Estimated by a model fitted to DFT

zinc-blende InP [F-43m], Ga_P-V_In complex by surrogate HSE06 → complex binding energy, Ga_P(0) + v_In(-1) → Ga_P–v_In(-1) 2.54 eV
SrTiO3, F(i)(-1), tetragonal by ML-r2SCAN → migration barrier 1.01 eV
baddeleyite (ZrO2), 1NN complex of Sr substituting for Zr with I occupying one O site by ML-estimated HSE06 (remark: shallow levels aren't counted) → ε(+1/-1) above the valence band maximum 1.44 eV
2H-WSe2, nearest-neighbour pair of substitutional Sn on the W site and Mo substituting for W by estimated HSE06 (remark: shallow levels aren't counted) → transition level for -1/-2 relative to the VBM 0.74 eV
α-quartz SiO2 [P3221], Ge on Si's site next to interstitial vanadium (V, which isn't a vacancy) by ML-estimated HSE → binding energy (positive if they attract) (Fermi level at the valence band's top) 0.09 eV
tungstenite (WS2) [P63/mmc], 1NN complex of Ca on the W sublattice with a single O interstitial by ML-estimated HSE06 → charge-conserving binding energy for Ca_W(-1) + O_i(0) → Ca_W–O_i(-1) 0.84 eV
wurtzite GaN, Mn-on-Ga substitution directly beside Lu substituting for Ga by surrogate HSE06 → fixed-charge binding energy (q = 0) 0.22 eV
monoclinic HfO2 [P21/c], first-neighbour pair formed by Ni substituting for Hf and an extra Cu atom between lattice sites by ML-HSE06 → reaction energy gain for Ni_Hf(-3) + Cu_i(-1) → Ni_Hf–Cu_i(-4) 0.57 eV
α-Al2O3, 1NN complex of a vacant O site with Se substituting for O by surrogate HSE06 (remark: shallow levels aren't counted) → CBM-referenced depth of ε(0/-1) 0.72 eV
c-Si, pair made of a substitutional Te atom and a vanadium interstitial defect by estimated HSE (remark: shallow levels aren't counted) → (+/0) charge transition level below the CBM 0.09 eV
bixbyite In2O3 [Ia-3], As on O's site next to Na on In's site by ML-predicted HSE06 → pair binding energy for a Fermi level at the host's own trapped hole's level 3.69 eV
anatase TiO2, Br_O–V_O pair [+1] by ML-r2SCAN → hopping barrier for long-range diffusion 2.64 eV
HfZrO4 [Pc], N_i defect immediately neighbouring substitutional N on the O site, an ordered alloy by surrogate HSE06 → association energy for N_O(+3) + N_i(+2) → N_O–N_i(+5) 0.43 eV
4H-SiC [P63mc], P on C's site next to vanadium (V, which isn't a vacancy) on C's site by ML-estimated DFT-HSE06 → association energy (energy cost of separating the pair) for neutral defects 0.94 eV
rutile GeO2 [P42/mnm], N substituting for O as a nearest neighbour of the In_Ge substitutional defect by ML-predicted HSE06 (remark: shallow levels aren't counted) → +4/+3 level relative to the VBM 0.69 eV
diamond, nearest-neighbor pair of a K interstitial and As in place of one C atom by ML-estimated HSE06 → binding energy (positive if they attract) (As_C(0) + K_i(+1) + 2 e⁻ → As_C–K_i(-1)) 1.61 eV